Surrogate-model predictions

pyrochlore Bi2Ir2O7(111)/rhombohedral GeSb2Te4(0001) by ML-estimated r2SCAN+rVV10 (remark: this method failed a lab check: work of separation) => work of separation 0.88 J/m²
Fm-3m Na2Se(111) on P4/nmm LaOF(101) by ML-estimated r2SCAN+rVV10 => work of separation 0.43 J/m²
P63mc BeO(10-10) on Fm-3m NaH(100) by ML-estimated r2SCAN+rVV10 => work of separation 0.44 J/m²
C40 TaGe2(0001)/hexagonal Zr5Al3C(0001) by ML-estimated r2SCAN+rVV10 => work of separation 3.5 J/m²
cubic Mg2Sn(111)/cubic CdTe(111)A by ML-estimated r2SCAN+rVV10 => work of separation 0.93 J/m²
cubic TiC(100)/tetragonal HfH2(101) by ML-estimated r2SCAN+rVV10 => work of separation 2.56 J/m²
Fm-3m LaH2(111) on P-3m1 Mg3Sb2(10-11) by ML-estimated r2SCAN+rVV10 (remark: this method failed a lab check: work of separation) => work of separation 1.12 J/m²
In(101) on CaTiO3(100) (orthorhombic perovskite structure) by ML-estimated r2SCAN+rVV10 (remark: this method failed a lab check: a work of adhesion's change between two substrates) => work of separation 0.61 J/m²